Machine-learning estimates, not calculations

With estimated r2SCAN, we obtain for the +2 state of the Mn_C–V_C complex in SiC (space group F-43m) (3C) a long-range migration barrier of 5.5 eV. Calculations on one P atom in place of a host Hf atom as a nearest neighbour of interstitial C in polar orthorhombic HfO2 with ML-estimated HSE06 yield a neutral complex dissociation energy of 2.91 eV. Calculations on mobile interstitial Au [-1] in LiTaO3 (space group R3c) (rhombohedral) with surrogate r2SCAN yield a kinetic barrier to long-range diffusion of 1.24 eV. Calculations on an In atom occupying a Be site next to an extra, interstitial N atom in wurtzite BeO with ML-estimated HSE06 yield a E_B (neutral) of 5.14 eV. Calculations on the nearest-neighbour configuration of a single Ga atom replacing Al and a single Na atom replacing Al in α-Al2O3 with ML-predicted HSE06 (remark: shallow levels aren't counted) yield a E_C − ε(0/-1) of 6.91 eV. With ML-estimated HSE06, we obtain for a nearest-neighbor pair of interstitial Fe and Sn in place of one Zr atom in monoclinic ZrO2 (remark: shallow levels aren't counted) a ε(+3/+2) above the valence band maximum of 1.63 eV. Calculations on the first-neighbour pair formed by a vacant As site and substitutional P on the As site in ZB GaAs with ML-predicted HSE06 yield a fixed-charge binding energy (q = +1) of 0.14 eV. Calculations on Y on Ga's site next to interstitial Ga in wurtzite GaN (space group P63mc) with ML-HSE06 (remark: shallow levels aren't counted) yield a transition level above valence band (+3/+1) of 2.32 eV. With surrogate HSE06, we obtain for the Mg_Ga-F_i pair in β-Ga2O3 (remark: shallow levels aren't counted) a thermodynamic charge transition level (-1/-2) from the valence band of 1.87 eV. With surrogate HSE06, we obtain for the Y_Si-V_Si pair in α-quartz SiO2 (space group P3221) (remark: shallow levels aren't counted) a -2/-3 level relative to the VBM of 6.2 eV. With ML-HSE06, we obtain for the nearest-neighbour pair of the Cu interstitial and an interstitial Cr atom in diamond cubic Si (space group Fd-3m) a binding energy (positive if they attract) (Cr_i(+1) + Cu_i(+1) → Cr_i–Cu_i(+2)) of -0.09 eV.